Machine-learning estimates, not calculations

MgAu (100) (Pm-3m)/Sr3As4 (110) (Fdd2)
functional: ML-r2SCAN+rVV10
remark: this method failed a lab check: work of separation
ideal work of separation: 1.2 J/m2

LaCuO3 (01-12) (R-3c)/ZrRu (110) (Pm-3m)
functional: ML-r2SCAN+rVV10
ideal work of separation: 6.37 J/m2